Estimates, from a fitted model

For each compound: ML-estimated Debye temperature [K]; ML-estimated volume per atom [Å³]
Er3.9Y0.1PdCd 187 25.7
Nb6Ru6C 387 14.81
Te0.96Ge0.04O2 249 14.76
Lu(CuAl)2 329 16.60
Ba2CuTe0.75W0.25O6 352 13.70
CuRh2Se3.85Te0.15 195 19.26
LaCuAs2 276 20.7
Pb0.4Sn0.6Se0.8Te0.2 191 28.9
La(AlRh)2 253 18.70
LaNb4Cu3O12 477 12.00
V0.87Rh0.13 426 13.67
Cl10Cs3RbSn3 161 34.7
Sc3S4 (Cmmm) 449 19.70
Ta3Sb7 (Im-3m) 291 22.5
HoRh4P2 326 14.81
Mo5P1.71B1.29 481 12.98